Surrogate-model predictions for materials that may not exist (not simulated directly):

crystal	symmetry	theory	remark	result
amorphous Al2O3 covered by crystalline LaTc	-	ML-DFT-r2SCAN	a learned potential made the glass	unrelaxed W_sep 3.03 J/m2
ZnAlAsSe	Pnnm	ML-r2SCAN+rVV10	-	K_0 67 GPa